Crystal, Space group, Theory, E_form [eV per atom]
monoclinic Co16Al15B, P2/c, ML-r2SCAN, -0.45
tetragonal Sr2AgSn5, I4mm, ML-r2SCAN, -0.35